| Crystal | Space group | Method | Estimated band gap [eV] |
|---|---|---|---|
| Mg-Fe-Ni-Rh compound Mg4FeNi7Rh4 | Amm2 | ML-r²SCAN+rVV10 | 0.00 |
| MgBe2O3 | Imm2 | ML-DFT-r2SCAN | 5.69 |
| LiLuPt6Os2As2 | P6/mmm | ML-DFT-r2SCAN | 0.00 |
| Ba3Cd4In3Fe9Ag4 | Cm | ML-DFT-r2SCAN | 0.00 |
| Rb-Li-Zn-Al compound RbLiZn12Al2 | Amm2 | ML-r²SCAN+rVV10 | 0.00 |
| Mn2Cu3Au4 | C2/m | ML-DFT-r2SCAN | 0.00 |
| La8Ir4Fe | I4/mcm | ML-DFT-r2SCAN | 0.00 |
| HfPt2SeS3 | Pnna | ML-r²SCAN+rVV10 | 0.86 |